Approximate values from a learned model for real and hypothetical materials:

amorphous GeO2-TiO2-HfO2 (molar ratio 39:32:29) by ML-r²SCAN with HSE06's shift (remark: a learned potential made the glass; this method failed a lab check) → estimated optical band gap (Tauc) 4.45 eV
GdFeIn12Se21 [P1] by ML-r²SCAN+rVV10 → shear modulus μ 12.8 GPa
Ra2Zr7O16 [R-3], (0001) facet, from the bulk band edges by ML-r²SCAN → ionization potential (IP) 6.05 eV
K2MgNiF6 [P4/mmm] by ML-r²SCAN+U → formation energy -3.14 eV atom⁻¹
Mn2V3O8 [P6_3] by ML-r²SCAN+U and HSE06 → static dielectric constant 24.2
V5Rh4 [R3] by ML-r²SCAN → formation energy -0.34 eV atom⁻¹
interface of YLuO3 with Ba0.5Pb0.5Zr0.75Hf0.25O3, (001) orientation, at the in-plane lattice constant of SrTiO3 by an ML model of a dielectric-dependent hybrid + SOC (remark: this method failed a lab check) → conduction band offset (Ba0.5Pb0.5Zr0.75Hf0.25O3 relative to YLuO3) -2.58 eV
HfH2TeO6 [P4bm] by ML-r²SCAN → hole effective mass 2.43 mₑ
boron phosphide [P6_3mc], Si-for-B substitution, in the growth that favours it most by ML-r²SCAN with HSE06 band edges (remark: further charges may be stable) → formation energy ΔE_f with the Fermi level at the center of the bandgap 1.63 eV
C2/m TaAs2(20-1) on Pnma SrH2(001) by ML-r²SCAN+rVV10 with HSE06 band edges (remark: this method failed a lab check) → electron Schottky barrier 2.06 eV
I4/m Zr5Te4(110) on Cmc21 Si2N2O(100) by ML-r²SCAN+rVV10 (remark: this method failed a lab check) → ideal work of separation 1.91 J/m2
amorphous Ga43Te41As16 by ML-r²SCAN (remark: a learned potential made the glass) → static dielectric constant ε_0 16.8
SrFe2Si2 [I4/mmm], (001) facet by ML-r²SCAN → r2SCAN-calculated adsorption energy E_ads for CH3 0.45 eV
PtZn/a-ZrO2 by ML-r²SCAN (remark: a learned potential made the glass; this method failed a lab check) → eWF 4.26 eV
Sr6Rh5Se15 [R32], neutral Se vacancy, Se-rich by ML-r²SCAN → formation energy 1.35 eV
Sc3Ti on amorphous Al2O3 by ML-r²SCAN (remark: a learned potential made the glass) → unrelaxed work of adhesion 4.53 J/m2
Cu8V7TaO32 [P1] by ML-r²SCAN+U+rVV10 → estimated band-gap energy 0.51 eV
BaYF5 [C2/c], Y antisite on the Ba site by ML-HSE (remark: further charges may be stable) → acceptor level (0/−) above E_v 8.78 eV
amorphous La46Nb31W23 oxide by ML-r²SCAN+rVV10 (remark: a learned potential made the glass) → Young modulus 62 GPa
Bi(0001)–BaF2(111) interface by ML-r²SCAN+rVV10 (remark: this method failed a lab check) → ideal work of separation 0.21 J/m2
cesium oxalate [P2_1/c], Cl-for-O substitution by ML-HSE (remark: further charges may be stable) → donor level (+/0) above E_v 2.67 eV
HfSi on In2AsP(001) by ML-r²SCAN → specific interface energy γ_i 0.62 J/m2
aluminum phosphide [F-43m], Si-for-Al substitution by ML-DD-RSH-CAM (remark: further charges may be stable) → donor level (+/0) above E_v 2.45 eV
IrAsP [P2_1], (001) facet, from the bulk band edges by ML-HSE → ionization potential (IP) 5.62 eV
Sr8Fe3Mg4 [Pm-3m] by ML-GGA-PBEsol → K_0 22.3 GPa
ScAlHf2As2 [P6_3/mmc], (10-10) facet by ML-r²SCAN → electron work function 3.98 eV
amorphous Y49Zr30Hf13Si8 oxide by ML-r²SCAN (remark: a learned potential made the glass) → static dielectric constant ε_0 19.3
Cu2S [Pnma] by ML-r²SCAN → K_0 89 GPa
C32H36N2O4S2 [P-1] by ML-r²SCAN+rVV10 → formation energy -0.13 eV atom⁻¹
Fm-3m KBr(110) on Pna21 CdP2(110), fit 3 by ML-r²SCAN+rVV10 with HSE06 band edges → valence band offset (KBr relative to CdP2) -2.65 eV
HfO2 [P21/c], Nb on Hf's site by ML-r²SCAN with HSE06 band edges (remark: further charges may be stable) → donor level (+/0) above E_v 3.65 eV
Li2RuNbO6 [R-3], neutral O vacancy, O-rich by ML-r²SCAN → formation energy 3.03 eV